Machine-learning estimates, not calculations

Compound	Symmetry	System	Functional	Remark	Result
c-In$_{2}$O$_{3}$	-	tellurium–lithium complex (Te$_\text{O}$–Li$_\text{i}$)	estimated HSE06	-	binding energy of the complex (energy cost of separating the pair) for Fermi level in the middle of the gap 0.23 eV
CuAu-I ordered InGaAs$_{2}$	-	germanium–vacancy complex (Ge$_\text{Ga}$–Vac$_\text{In}$), long-range-ordered alloy	ML-estimated HSE06	-	binding energy of the complex (energy cost of separating the pair) for Ge$_\text{Ga}^{+}$ + Vac$_\text{In}^{2-}$ + e⁻ -> (Ge$_\text{Ga}$-Vac$_\text{In}$)$^{2-}$ 0.77 eV
GaN	-	complex formed by indium at the gallium position and vanadium in an interstitial position	surrogate HSE06	-	binding energy of the complex (energy cost of separating the pair) for Fermi level in the middle of the gap 0.1 eV
zinc-blende InP	F-43m	Mo on In's site next to P on In's site	ML-HSE06	shallow levels aren't counted	(3+/2+) triple donor level above the valence band 0.48 eV
monoclinic Ga$_{2}$O$_{3}$	-	carbon–niobium complex (C$_\text{O}$–Nb$_\text{Ga}$)	estimated HSE06	shallow levels aren't counted	(+/0) donor level above the valence band 2.6 eV
cassiterite (SnO$_{2}$)	-	boron–hafnium complex (B$_\text{Sn}$–Hf$_\text{Sn}$)	surrogate HSE06	shallow levels aren't counted	(0/-) acceptor level below the conduction band 1.82 eV
zinc-blende GaAs	F-43m	Mg on Ga's site next to interstitial C	ML-predicted HSE06	-	binding energy of the complex (energy cost of separating the pair) for Mg$_\text{Ga}^{-}$ + C$_\text{i}^{0}$ -> (Mg$_\text{Ga}$-C$_\text{i}$)$^{-}$ 0.42 eV
monoclinic HfO$_{2}$	P2$_{1}$/c	hafnium divacancy (Vac$_\text{Hf}$–Vac$_\text{Hf}$)	ML-HSE06	-	binding energy of the complex (energy cost of separating the pair) for Fermi level at the host's own trapped hole's level -0.17 eV
SiC	F-43m	Fe migration by the interstitial mechanism, 3C, charge +1	estimated r²SCAN	-	migration barrier 2.51 eV
2H-MoS$_{2}$	-	iron–manganese complex (Fe$_\text{i}$–Mn$_\text{i}$)	ML-HSE06	-	binding energy of the complex (energy cost of separating the pair) for Fe$_\text{i}^{+}$ + Mn$_\text{i}^{0}$ -> (Fe$_\text{i}$-Mn$_\text{i}$)$^{+}$ 0.55 eV
zinc-blende ZnS	-	molybdenum interstitial migration, charge state +2	ML-r²SCAN	-	migration barrier 1.07 eV
AlN	-	arsenic–vacancy complex (As$_\text{N}$–Vac$_\text{Al}$)	surrogate HSE06	shallow levels aren't counted	(0/-) acceptor level above the valence band 2.66 eV